Crystal  Symmetry  Case  Theory  Remark  (+/0) defect level above the top of the valence band [eV]
Sr2V2O7  C2/m  Hf on V's site  ML-DFT-HSE06  further charges may be stable  1.1